Estimated by a model fitted to DFT

Task: estimate the surrogate HSE06 result for the Sc–Li complex (Sc_Si–Liᵢ) in alpha-quartz silica [P3₂21].
Answer: binding energy (positive if they attract) (between neutral defects) 7.43 eV

Q: What does ML-HSE06 give for the F–O complex (FP–OP) in indium phosphide (InP)?
A: The binding energy (positive if they attract) (F_P(+1) + O_P(+1) → F_P–O_P(+2)) is 0.32 eV.

Task: estimate the ML-predicted HSE06 result for the Nb–H complex (Nb_Ga–Hᵢ) in gallium nitride (GaN).
Answer: binding energy (positive if they attract) (Nb_Ga(0) + H_i(+1) → Nb_Ga–H_i(+1)) 1.06 eV

Task: estimate the surrogate HSE06 result for the S–H complex (S_C–Hᵢ) in 3C-silicon carbide [F-43m].
Answer: binding energy (positive if they attract) (S_C(+2) + H_i(+1) → S_C–H_i(+3)) -0.88 eV

Q: What does surrogate HSE06 give for S on Ge's site next to interstitial Ni in diamond-cubic Ge [Fd-3m]?
A: The binding energy (positive if they attract) (S_Ge(+1) + Ni_i(0) → S_Ge–Ni_i(+1)) is 0.26 eV.

Q: What does ML-estimated HSE06 give for the Hf–P complex (HfIn–PGa) in IGZO (InGaZnO₄) [P2/m] (ordered arrangement of the alloy atoms)?
A: The binding energy (positive if they attract) (between neutral defects) is 0.19 eV.

Task: estimate the ML-predicted HSE06 result for the Li–Mn complex (LiAl–MnAl) in aluminum nitride (AlN).
Answer: binding energy (positive if they attract) (Fermi level at the conduction band's bottom) -1.06 eV

Q: What does estimated HSE06 give for the As–N complex (As_O–Nᵢ) in monoclinic hafnium oxide?
A: The binding energy (positive if they attract) (Fermi level at the conduction band's bottom) is -0.36 eV.

Task: estimate the estimated HSE06 result for the Co–N complex (Coᵢ–Nᵢ) in hafnium silicate (HfSiO₄) [I4₁/amd].
Answer: binding energy (positive if they attract) (Co_i(+3) + N_i(+2) → Co_i–N_i(+5)) -1.92 eV

Task: estimate the surrogate HSE06 result for S on Si's site next to interstitial Fe in diamond cubic Si [Fd-3m].
Answer: binding energy (positive if they attract) (Fermi level at the conduction band's bottom) 0.96 eV

Task: estimate the ML-estimated HSE06 result for Ga on O's site next to a vacancy of O in rhombohedral LaAlO3 [R-3c].
Answer: binding energy (positive if they attract) (Fermi level at mid-gap) 0.92 eV

Q: What does estimated HSE06 give for the Si–Cl complex (Si_Al–Clᵢ) in corundum (alumina)?
A: The binding energy (positive if they attract) (Si_Al(+1) + Cl_i(0) → Si_Al–Cl_i(+1)) is 0.27 eV.